Estimates for ideal, clean interfaces

When tetragonal ZrAl$_{3}$(001) covered by AlB2-type YSi$_{2}$(10$\bar{1}$0) is calculated with ML-estimated r2SCAN+rVV10, the work per unit area to separate the interface into two free surfaces is 3.05 J m⁻².
When tetragonal BaAu$_{2}$O$_{4}$(101) covered by bcc Mo(110) is calculated with ML-estimated r2SCAN+rVV10 (remark: this method failed a lab check: work of separation), the work per unit area to separate the interface into two free surfaces is 2.12 J m⁻².